orthorhombic YRhGe (Pnma) / ML-r2SCAN / interband contribution to ε2 at 0.5 eV: 39